Q: What does ML-DFT-r2SCAN give for ZnSi9SbPd6Pt5 [P3m1, trigonal]?
A: The DFT+SOC formation energy is -0.52 eV per atom.

Task: estimate the ML-DFT-r2SCAN result for Ir7Sn3O20 [Cmmm, orthorhombic].
Answer: DFT+SOC formation energy -1.16 eV per atom